Machine-learning estimates, not calculations

- monoclinic HfO₂ (space group P2₁/c), Hᵢ-Coᵢ pair: ML-predicted hybrid DFT (HSE06) E_bind (positive if bound) for neutral pair from neutral constituents 2.18 eV
- alpha-Al₂O₃, Oᵢ-Te_O pair: estimated hybrid DFT (HSE06) E_bind (positive if bound) for (Te_O–Oᵢ)•• from Te_O•• + Oᵢ× 1.91 eV